# Output of a DFT surrogate for known or invented materials (not first-principles results)

According to ML-r2SCAN+U, BiCoF<sub>6</sub> (#225) has a d(log moment)/d(log volume) of 0.04.
According to ML-DFT-r2SCAN, a neutral vacant S site (Va<sub>S</sub>) in CdBe<sub>2</sub>S<sub>3</sub> (#43) has a net magnetic moment of the vacancy supercell relative to the pristine supercell of 0.000 Bohr magnetons.
According to ML-DFT-r2SCAN, V<sub>2</sub>Si<sub>2</sub>Pd<sub>12</sub>Pt (#47) has a density of states at the Fermi energy of 0.534 per eV per atom.
According to ML-DFT-HSE06, Cs<sub>2</sub>As<sub>2</sub>Re<sub>2</sub>O<sub>3</sub>(ScO<sub>4</sub>)<sub>2</sub> (#176) has an average volume per atom of 18.4 Å³ per atom.
According to ML-DFT-r2SCAN, a (20-1)-oriented surface of TaRh<sub>2</sub>Te<sub>4</sub> (#12) has an average surface stress (f<sub>xx</sub> + f<sub>yy</sub>)/2 (positive in tension) of 1.10 N/m.
According to ML-DFT-r2SCAN, Zr<sub>6</sub>NiP<sub>2</sub> (#189) has an interband ε<sub>2</sub> at 0.5 eV of 60.
At the ML-r2SCAN+rVV10 shifted to the HSE06 gap level, B<sub>10</sub>H<sub>9</sub>I<sub>3</sub>Ir<sub>2</sub> (#2) shows an energy at which direct absorption first reaches 10 per micrometre of 3.16 eV.
At the ML-DFT-r2SCAN level, K<sub>3</sub>Bi<sub>2</sub>(PO<sub>4</sub>)<sub>3</sub> (#15) shows a density of 4.68 g cm⁻³.